Learned estimates of DFT results.

With ML-r²SCAN shifted to the HSE06 gap, we obtain for KPuO2(NO3)3 (space group C2/c) a predicted onset above band gap of 0.092 eV.
Calculations on Sn2NO3F (space group P63/mmc) with ML-r²SCAN shifted to the HSE06 gap yield a predicted onset above band gap of 0.286 eV.
Calculations on KScNa2Cl6 (space group R-3) with ML-r²SCAN+rVV10 shifted to the HSE06 gap yield a predicted onset above band gap of 0.035 eV.
With ML-r²SCAN shifted to the HSE06 gap, we obtain for Cr7Fe7Sb3Au14S30 (space group P1) a predicted onset above band gap of 0.150 eV.
With ML-r²SCAN shifted to the HSE06 gap with spin–orbit coupling, we obtain for InCuP2O6 (space group R-3) a predicted onset above band gap of 0.203 eV.
Calculations on Ba6ZnRu2O12 (space group P-1) with ML-r²SCAN shifted to the HSE06 gap yield a predicted onset above band gap of 0.069 eV.
With ML-r²SCAN shifted to the HSE06 gap, we obtain for Ge9Te2Se3S4 (space group P1) a predicted onset above band gap of 0.230 eV.
With ML-r²SCAN shifted to the HSE06 gap, we obtain for SrSnN2 (space group P2_1/c) a predicted onset above band gap of 0.080 eV.